Estimates, from a fitted model

Each compound, then its ML-estimated elastic stiffness c_44 [GPa]
Sn₃As₄ 34.7
ScSbO₄ 101
Ce₃Re₇ 40.0
K₃Mg₄V₃P₂O₁₈ 33.4
TaTiV [Im-3m] 40.5
MoAgV 66
Zr0.85Hf0.15Br2.87 [P63/mcm] 8.4
MgF₁.₉Be₀.₁ 52
Li4Ga2Ir3 64
Ti₀.₂₅Hf₀.₇₅C 177
SnCl4 4.25
Zn₀.₇₄Fe₀.₁₈Mg₀.₀₈Al₁.₇₉₁Ga₀.₁₉₉O₄ 137
KHSeO4 10.6
CrFeSiPt 114
TiSb₁.₈₇₁₅Te₀.₀₉₈₅ 49.6
Cu₀.₉₁Ag₀.₀₉ [Fm-3m] 73
Ti₀.₉₇C₀.₀₃N₀.₉₁ 180
Sr₀.₀₆Ca₀.₉₄F₂ 33.2
GeN 53
Sc₃Hf₃Al₇Si₅ 81
Dy2Zr2O7 92
Ti4N 90
La₃Ge₄B₁₀Au₂₉ 33.2
YRu₁₀Se₂ 89